Q: What does ML-r²SCAN give for AcMg2NbN4 (Pmn21)?
A: The estimated band gap is 2.75 eV.